YCo₂Ge₂ [I4/mmm], (103) surface
functional: ML-r2SCAN
WF: 4.23 eV

PdSe [P4₂/mbc], H incorporated on the Se sublattice
functional: ML-DD-RSH-CAM
remark: further charges may be stable
(0/+) charge transition level above the VBM: 0.78 eV

Fm-3m Ca(100) on Pnma PbBr2(101)
functional: ML-r2SCAN+rVV10
remark: this method failed a lab check
work of interfacial separation: 1.66 J m-2

P63mc BeO(11-20) on P3121 CdH2(10-11)
functional: ML-r2SCAN+rVV10 with HSE06 band edges
VBO (BeO relative to CdH₂): -1.91 eV